Estimates, from a fitted model

For each compound: ML-estimated electrical resistivity [μΩ·cm]; ML-estimated volume per atom [Å³]; ML-estimated thermal conductivity λ [W/(m K)]
K5Zn3N = 38.0 35.6 14.5
ErWC$_{2}$ = 107 12.57 14.3
BaNi = 92 28.6 3.31
Bi$_{2}$Pd$_{3}$ = 48.9 19.48 15.7
Mg$_{2}$Se = 35.0 22.1 19.5
Ni$_{0.95}$Si$_{0.05}$ = 10.2 10.82 76
CaZn = 11.4 26.4 68
NiSbS$_{0.94}$Se$_{0.06}$ = 46.3 17.34 12.6